ML estimates:

Q: What does ML-DFT (r2SCAN) give for Mg3La in contact with a-HfO2 (remark: a learned potential made the glass)?
A: The work of separation W_sep without relaxation is 2.27 J m⁻².

Task: estimate the ML-DFT (r2SCAN) result for a stack with a mixed oxide of vanadium (75%) and thallium (25%) between amorphous SiO2 and amorphous HfO2 (remark: a learned potential made the glass; this method failed a lab check; the HfO2 is largely crystalline).
Answer: ΔVT -0.515 V

Q: What does ML-DFT (r2SCAN) give for HfSr in contact with a-HfO2 (remark: a learned potential made the glass)?
A: The work of separation W_sep without relaxation is 2.66 J m⁻².

Task: estimate the ML-DFT (r2SCAN) result for a-(BaO)0.609(Nb2O5)0.291(La2O3)0.033(SiO2)0.066 (remark: a learned potential made the glass).
Answer: static relative permittivity 14.8

Q: What does ML-r2SCAN+rVV10 with HSE06 band edges give for MoS2 monolayer supported on HfN(100) (remark: this method failed a lab check)?
A: The n-SBH is 0.32 eV.

Task: estimate the ML-DFT (r2SCAN) result for manganese in aluminum at 850 K.
Answer: free energy of solute segregation to grain boundaries -0.09 eV

Q: What does ML-hybrid DFT (HSE06) give for C14H13Se3O4S [P-1]?
A: The estimated VBM–CBM gap is 1.74 eV.

Q: What does ML-r2SCAN+rVV10 with HSE06 band edges give for SnO monolayer supported on Rh(100) (remark: this method failed a lab check)?
A: The n-SBH is 2.08 eV.

Task: estimate the ML-r2SCAN+rVV10 result for Cu2B3C3Br2 [P321].
Answer: estimated VBM–CBM gap 0.00 eV

Task: estimate the ML-HSE06 + SOC result for the Mg0.5625Cd0.4375S/AlAs heterojunction, pseudomorphic on Si0.25Ge0.75(001) (remark: this method failed a lab check).
Answer: valence band offset Ev(first layer) − Ev(second layer) -1.61 eV

Q: What does ML-DFT (r2SCAN) give for Mg8IrSn2 [Immm]?
A: The G is 24.8 GPa.

Q: What does ML-DFT (r2SCAN) give for NbIr3/BeTe(001)?
A: The interface energy E_int is 1.52 J m⁻².

Q: What does ML-r2SCAN+rVV10 with HSE06 band edges give for B3 AlSb(111)A on a corundum-type Mg4Nb2O9(0001) substrate, fit 2?
A: The valence band offset Ev(film) − Ev(substrate) is 4.43 eV.

Task: estimate the ML-DFT (r2SCAN) result for the (210) surface of ZrAg [Pm-3m].
Answer: surface energy σ 1.63 J m⁻²

Task: estimate the ML-r2SCAN+U result for Sr2S2O7 [C2/m] (remark: without LO-TO splitting).
Answer: ω_max(Γ) 1144 cm-1

Q: What does ML-DFT (r2SCAN) give for cadmium in aluminum at 550 K?
A: The free energy of solute segregation to grain boundaries is -0.38 eV.

Q: What does an ML model of a learned potential give for a-As25Te49S26 (at.%)?
A: The ρ is 4.74 g/cc.

Task: estimate the ML-DFT (r2SCAN) result for a stack with a mixed oxide of indium (50%) and tungsten (50%) between amorphous SiO2 and amorphous HfO2 (remark: a learned potential made the glass; this method failed a lab check; the HfO2 is largely crystalline).
Answer: ΔVT -0.205 V

Task: estimate the ML-DFT (r2SCAN) result for Nb2Rh3Ir3 [Pmmm].
Answer: G 184 GPa

Task: estimate the ML-r2SCAN with HSE06 band edges result for a vacant fluorine site in NaTlF4 [P63mc] (remark: further charges may be stable).
Answer: (+1/0) level relative to the valence band maximum 3.64 eV

Task: estimate the ML model of a dielectric-dependent hybrid + SOC result for the Na0.5K0.5SbO3/SrTiO3 heterojunction, pseudomorphic on BaSn0.25Ti0.75O3(001) (remark: this method failed a lab check).
Answer: conduction band offset Ec(second layer) − Ec(first layer) 2.17 eV

Q: What does ML-DFT (r2SCAN) give for ScRh/6H-SiC(0001)?
A: The interface energy E_int is 1.66 J m⁻².

Q: What does ML-hybrid DFT (HSE06) give for AlFe7Sb12Te4 [Pm]?
A: The estimated VBM–CBM gap is 0.00 eV.

Q: What does ML-r2SCAN+rVV10 give for the orthorhombic LaYO3(110)/tetragonal LuVO4(110) interface (remark: this method failed a lab check)?
A: The work of separation is 1.47 J m⁻².